Surrogate-model predictions

Hf5Si3(0001)/Mg2Ge(111) was studied in ML-estimated r2SCAN+rVV10 (remark: this method failed a lab check: work of separation), where its work of separation equals 2.61 J m⁻².